Surrogate-model predictions

{"formula": "3C-SiC", "case": "Be at a site normally held by Si adjacent to P occupying one C site", "xc": "ML-estimated HSE06", "complex binding energy for total charge -1 [eV]": 1.83}
{"formula": "polar orthorhombic HfO2", "case": "Li on Hf's site next to interstitial Mn", "xc": "surrogate HSE06", "remark": "shallow levels aren't counted", "E(-4/-6) − E_VBM [eV]": 6.07}